A fitted model's guesses for possibly hypothetical materials (not first-principles results).

Crystal, Space group, Functional, Transverse sound velocity [km s⁻¹]
Y₂SrSe₄, "P1, No. 1", ML-r2SCAN+rVV10, 2.4
Pt₃Pd₄Y, "R-3m, No. 166", ML-r²SCAN, 2.0
In₄BeTe₃, "I-4m2, No. 119", ML-r2SCAN+rVV10, 1.6
RuV₆Si, "Pm-3, No. 200", ML-r²SCAN, 3.8
Mn₉PGe₂, "P4/mmm, No. 123", ML-r²SCAN, 3.1
Al₁₇Pd₈Si₄, "I4₁/a, No. 88", ML-r²SCAN, 2.9
ZnRhCoHf, "I-4m2, No. 119", ML-r²SCAN, 2.4
Hg₂GeO₄, "Fddd, No. 70", ML-r²SCAN, 1.6
Y₆AsSe₅, "P2₁, No. 4", ML-r²SCAN, 2.7
CrGaSe₃, "Pnma, No. 62", ML-r²SCAN, 2.0
Cd16Sn3PbN16, C2, ML-r²SCAN, 2.3
GaMgNd, "P-62m, No. 189", ML-r²SCAN, 2.9
Fe₃AuP₄, "Amm2, No. 38", ML-r2SCAN+rVV10, 3.2
Mg₂Zn₅Si₂₉SnP₈, "R3, No. 146", ML-r2SCAN+rVV10, 4.2
SnCaC₄Ge₂, "P-6m2, No. 187", ML-r²SCAN, 3.9
Pt₄Pd₃MnCa₂, "P1, No. 1", ML-r²SCAN, 2.0
Co₄CuSb₄Pt₄Rh, "P2, No. 3", ML-r²SCAN, 2.0
ordered AcLa₃Si₁.₅Ge₀.₅O₁₀, "P6₃, No. 173", ML-r²SCAN, 2.9
PtCeAs, "P6₃/mmc, No. 194", ML-r²SCAN, 2.1
AgTmGe, "P6₃mc, No. 186", ML-r²SCAN, 2.3
Pd₂Co₇Al₂Ti₇, "P4/mmm, No. 123", ML-r²SCAN, 3.4
Al₂ZnNb₂, "C2/m, No. 12", ML-r²SCAN, 3.8
Ga₁₂Mn, "Im-3m, No. 229", ML-r²SCAN, 2.6
ordered In₁.₅Ga₀.₅S₃, "I4₁/amd, No. 141", ML-r²SCAN, 2.5
AlGaAu₂Y, "P4/nmm, No. 129", ML-r²SCAN, 1.9
Nb₂MnK₄Te₈, "P-1, No. 2", ML-r2SCAN+rVV10, 1.3
NaCoSiO₄H, "P2₁2₁2₁, No. 19", ML-r²SCAN, 3.6
AuCu₄Sr₂Ge₃, "P-4m2, No. 115", ML-r²SCAN, 2.0
AuAl₉Ta₃Ca₃, "Cmc2₁, No. 36", ML-r²SCAN, 3.1
Rh₂Ba, "Fd-3m, No. 227", ML-r²SCAN, 1.8
AlSrGeF, "P4/nmm, No. 129", ML-r²SCAN, 2.9
Y₁₅Si₁₅Ni₃Pd₂, "Pc, No. 7", ML-r²SCAN, 3.4